# Estimates from a network trained on simulations for real and hypothetical materials

Xe(110)/RuAs2(010) heterojunction, lattice match 2; ML-r2SCAN+rVV10 with HSE06 band edges; valence offset (film less substrate): -2.65 eV
TiNi2Ga/GaAs(100) Schottky contact; ML-r2SCAN with HSE06 band edges (remark: this method failed a lab check); electron barrier: 0.46 eV
melt-quenched amorphous Si0.69La0.19Al0.12O1.1N0.5; ML-r²SCAN (remark: a learned potential made the glass); static dielectric constant: 10.0
Ta2Se/ML MoS2 contact; ML-r2SCAN+rVV10; unrelaxed work of separation: 0.35 J/m²
LaAl(BO3)2 (space group C2), (001) surface, from the bulk band edges; ML-r²SCAN; ionization energy: 5.29 eV
Rb2NaInF6 (space group Fm-3m); ML-DD-r2SCANH with spin-orbit coupling; estimated band gap: 11.26 eV
MgB2Xe3F20 (space group P21); ML-r2SCAN+rVV10; hole mass: 30.0 m_e
Bi3HoS6 (space group P2_1/c); ML-HSE (remark: 4f levels left out); estimated band gap: 2.15 eV
Hf2Pd3 (023) (space group Cmcm); ML-DFT-LDA; surface energy: 2.03 J/m²
SrWO4(001)/TlF(001) heterojunction; ML-r2SCAN+rVV10 with HSE06 band edges; valence offset (film less substrate): -1.51 eV
Tb4CoCd (space group F-43m); ML-r²SCAN; formation energy: -0.20 eV per atom
Y8Lu4Mn3Sn24 (space group Pc); ML-r²SCAN; plasma frequency: 2.51 eV
Hg0.4375Cd0.1875Mg0.375Te/CdTe on Zn0.125Cd0.875Te(001); ML-HSE06 with spin–orbit coupling (remark: this method failed a lab check); hole barrier from the first layer into the second: -0.01 eV
LiCr3Os4 (space group R-3m), (01-18) surface; ML-r²SCAN; work function: 4.55 eV
crystalline MoZrC2/ZrO2 interface; ML-r²SCAN (remark: a learned potential made the glass); unrelaxed work of separation: 1.95 J/m²
tetragonal MoO2(100)/Li3TaO4(010) interface; ML-r2SCAN+rVV10 with HSE06 band edges (remark: this method failed a lab check); electron barrier: 3.58 eV
melt-quenched amorphous ZrO2–TeO2 (51 mol% ZrO2, 49 mol% TeO2); ML-r2SCAN with HSE06's shift (remark: a learned potential made the glass; this method failed a lab check); estimated Tauc gap: 3.90 eV
YNi2(110)/CaZrO3(010) interface; ML-r2SCAN+rVV10 with HSE06 band edges (remark: this method failed a lab check); electron barrier: 1.35 eV
Sr2PdGe (space group Amm2), neutral strontium vacancy, in the strontium-rich limit; ML-r²SCAN; formation energy: 2.16 eV
a-Ni41Co40Nb19 (at.%); ML-r²SCAN (remark: a learned potential made the glass); density: 8.99 g/cm³
TiAl/β-Ga2O3(010) Schottky contact; ML-r²SCAN; interface energy: -2.10 J/m²
Cs2(OH)Cl (space group P4/nmm); ML-r2SCAN+rVV10; estimated band gap: 4.34 eV
LiSrRhF6 (space group P312), indium on the lithium site, optimal growth conditions for forming the defect; ML-r2SCAN with HSE06 band edges (remark: further charges may be stable); formation energy with Fermi level in mid gap: 2.23 eV
amorphous SiO2/HfO2 interface modified by an oxide layer of 75 at.% La and 25 at.% Bi on a cation basis; ML-r²SCAN (remark: a learned potential made the glass; this method failed a lab check; the HfO2 is largely crystalline); threshold shift: -0.710 V